Formula, Space group, Case, Theory, Remark, Result
single-layer WSi2N4 on an antimony (0001) electrode, -, -, ML-r²SCAN+rVV10 with HSE06 band edges, this method failed a lab check, n-type Schottky barrier 1.22 eV
TcFe deposited on amorphous hafnium oxide, -, -, ML-r²SCAN, a learned potential made the glass, work per unit area to separate the interface without relaxation 2.53 J/m²
β-tungsten, -, dilute-limit Au incorporation, ML-r²SCAN, -, enthalpy of solution from the pure element 1.41 eV
amorphous Zr0.57Ba0.43O1.57, -, -, ML-r²SCAN+rVV10, a learned potential made the glass, modulus of elasticity in tension 72 GPa
"InP1−xSbx (x = 0.25)/aluminum antimonide heterojunction, coherently strained to (001)-oriented In0.4375Ga0.5625As", -, -, ML-HSE06 with spin–orbit coupling, this method failed a lab check, conduction band offset (AlSb relative to InP0.75Sb0.25) 0.59 eV
amorphous Ga0.8Nd0.2O1.5 on 4H-SiC, -, -, ML-r²SCAN with hybrid band edges, a learned potential made the glass; this method failed a lab check; 4f levels left out, electron injection barrier -0.59 eV
rhombohedral Be15LiPd2, R-3m, -, ML-r²SCAN, -, bulk modulus K 129 GPa
film of platinum digermanide on aluminum nitride (0001), -, -, ML-r²SCAN with HSE06 band edges, this method failed a lab check, n-type Schottky barrier 2.79 eV
amorphous Sr0.52Hf0.48O1.48, -, -, ML-r²SCAN with HSE06's shift, a learned potential made the glass; this method failed a lab check, predicted Tauc gap 5.22 eV
crystalline MoW on amorphous ZrO2 with 2 O/nm² between them, -, -, ML-r²SCAN, a learned potential made the glass; this method failed a lab check, "effective gate work function φ_m,eff 4.05 eV"
"amorphous SrZnOxNy (Sr:Zn = 92:8, O:N = 44:56)", -, -, ML-r²SCAN, a learned potential made the glass, ε_s 15.8
triclinic ClH15N17O, P-1, -, ML-r²SCAN+rVV10, -, effective mass of a hole (m*_h) 16.7 mₑ
orthorhombic CsInRbSb2, Cmcm, -, ML-HSE, -, ε_∞ 7.44
cubic C4CdGa2P4Si4, I-43d, -, ML-r²SCAN, -, bulk modulus K 136 GPa
"InxAl1−xN (x = 0.0625)/AlxGa1−xN (x = 0.75) heterojunction, coherently strained to (0001)-oriented Al0.1875Ga0.8125N", -, -, ML-HSE06 with spin–orbit coupling, this method failed a lab check, valence band offset (In0.0625Al0.9375N relative to Al0.75Ga0.25N) -0.11 eV
orthorhombic AgAu2Bi3Ga2Mg, Amm2, (010) face, ML-r²SCAN, -, E_surf 0.46 J/m²
single-layer tungsten disulfide on a platinum ditelluride electrode, -, -, ML-r²SCAN+rVV10, -, energy per unit area to separate the interface into unrelaxed slabs 0.27 J/m²
BiTaO4, Pmma, -, ML-r²SCAN, without LO-TO splitting, top zone-centre optical mode 848 1/cm
crystalline MoZrC2 deposited on amorphous alumina, -, -, ML-r²SCAN, a learned potential made the glass, work per unit area to separate the interface without relaxation 1.31 J/m²
orthorhombic Ta5B6 (010)/monoclinic magnesium tungstate (010) interface, -, -, ML-r²SCAN+rVV10 with HSE06 band edges, this method failed a lab check, n-type Schottky barrier 0.46 eV
Nb5Ni12As10Pd8, P42/mnm, -, ML-r²SCAN, -, bulk modulus K 182 GPa
amorphous Lu0.67Zr0.22Si0.11O1.665, -, -, ML-r²SCAN+rVV10, a learned potential made the glass, mass density 7.75 g/cm3
monoclinic Ir4Si5 (100)/tetragonal barium tritelluride (001) interface, -, -, ML-r²SCAN+rVV10 with HSE06 band edges, this method failed a lab check, n-type Schottky barrier 0.44 eV
rhombohedral Hg2SSn, R-3m, -, ML-r²SCAN, -, bulk modulus K 33.9 GPa